Surrogate-model predictions

Fd-3m YIr2(110) on P63/mmc Ti(0001)
functional: ML-r2SCAN+rVV10
separation work: 5.54 J/m^2

Cmcm ScSi(010) on Fd-3m LaRu2(100)
functional: ML-r2SCAN+rVV10
separation work: 2.85 J/m^2

hexagonal close-packed Os(10-10)/face-centered cubic Pd(100) stack
functional: ML-r2SCAN+rVV10
separation work: 5.15 J/m^2

cubic KCl(100)/orthorhombic AlO2H(100) stack
functional: ML-r2SCAN+rVV10
separation work: 0.41 J/m^2

hexagonal SrAg5(11-21)/trigonal BaMg2Sb2(0001) stack
functional: ML-r2SCAN+rVV10
remark: this method failed a lab check: work of separation
separation work: 1.08 J/m^2

hexagonal Mg(10-11)/MgCu2-type YNi2(100) stack
functional: ML-r2SCAN+rVV10
separation work: 2.3 J/m^2

cubic Sr3SnO(110)/Chevrel-phase Mo3Te4(01-12) stack
functional: ML-r2SCAN+rVV10
separation work: 1.04 J/m^2

Cmcm BaCu4S3(010) on P-3m1 HfSe2(0001)
functional: ML-r2SCAN+rVV10
separation work: 0.52 J/m^2